Throughout this document, values are a machine-learned model's estimates of what the named functional would produce, not calculations or measurements. Some random noise has been added.

The Eb (neutral defects, energy released on pairing) for a defect pair of an aluminum interstitial and substitutional titanium on the boron site (Al_i–Ti_B) in zinc blende boron monoarsenide, according to estimated HSE06, is about 2.3 eV.
For molybdenum at an interstitial site at the interface between V₃B₂ (relaxed from COD 1510850) and Si(100) (remark: an idealized interface), the best-site segregation energy (interface minus semiconductor interior) at the estimated r2SCAN level of theory is -2.21 eV.
Using estimated r2SCAN+rVV10, we find that the interfacial work of separation for an overlayer of Cr(110) on rock salt-type KCl(110) with chlorine at a coverage of 0.61 ML at the buried interface (remark: this method failed a lab check: a work of adhesion's change between two substrates) is 0.5 J m-2.
This section concerns the ScP (relaxed from COD 2310238)/Si(100) heterointerface hosting magnesium at a site normally held by Si (remark: an idealized interface), whose interfacial segregation energy in estimated r2SCAN is -2.40 eV.
Applied to TaN(110) (rock salt type) coated with Cr(110), with boron at 0.83 monolayer coverage at the boundary (remark: this method has passed no lab check, and failed one on pairs that react), estimated r2SCAN+rVV10 gives the relaxed work of separation (cost per unit area of detaching the film, with the impurity on the more favourable face) as 3.9 J m-2.
Modelling an interstitial chromium atom where V₃Pd meets Si(111) (remark: an idealized interface) with estimated r2SCAN, one finds that the minimum segregation energy (interface minus semiconductor interior, at the most favourable site) is -3.0 eV.
System: ruthenium at a substitutional site adjacent to sodium at a substitutional site (Ru_Si–Na_Si) in diamond cubic elemental silicon (No. 227); functional: estimated HSE06; binding energy (positive if they attract) (between neutral defects): 2.23 eV.
With estimated HSE06, the neutral-interstitial binding energy for a single tungsten interstitial added to a vacancy decorated with two Zn on adjacent substitutional sites in diamond cubic elemental silicon (Fd-3m, no. 227) is 2.61 eV.
Q: What is the estimated HSE06 total vacancy-dopant binding energy for a cluster of three Te and one C substituted next to a vacancy in diamond-cubic Ge (Fd-3m) (remark: all defects neutral)? A: 7.2 eV.
Density functional theory with estimated HSE06 puts the binding energy E_b (energy cost of separating the pair) for neutral defects for a Zr interstitial defect next to a Zn interstitial defect (Zr_{i}–Zn_{i}) in zinc-blende SiGe (F-43m, modeled as an ordered alloy) at 0.86 eV.
Within estimated HSE06, the interstitial trapping energy for the defect in diamond-cubic germanium (Fd3̄m, cubic) made by adding one zinc atom in an interstitial position to a vacancy whose nearest neighbours include four Be (remark: all defects neutral) comes to 2.9 eV.
In estimated r2SCAN+rVV10, the work of separation after relaxation associated with a layer of In(101) on a substrate of TiSi-terminated Mn5Si3-type Ti₅Si₃(0001) with 1.4e15 atoms/cm² of oxygen sandwiched between them (remark: this method has passed no lab check, and failed one on pairs that react) is 0.6 J m-2.
The relaxed work of separation (impurity left on the energetically preferred surface) for a film of Cr(110) on antifluorite-type Na₂O(111) with 2.9e14 atoms/cm² of chlorine at the interface (remark: not checked against measurements), according to estimated r2SCAN, is 0.26 J m-2.
For the work of separation after relaxation for Pb(001) on Ti-terminated 211 MAX-type Ti₂AlC(0001) with magnesium at a coverage of 1.62 ML trapped beneath the film (remark: not checked against measurements), the estimated r2SCAN value is about 1.1 J m-2.
The entry for bismuth on a host lattice site placed at the Zn-on-Si(100) interface (remark: an idealized interface) records the estimated r2SCAN interface segregation energy as -1.5 eV.
In estimated HSE06, the binding energy (positive if they attract) (between neutral defects) associated with W on Ge's site next to interstitial Al in zinc-blende SiGe (F-43m, an ordered alloy) is 2.28 eV.
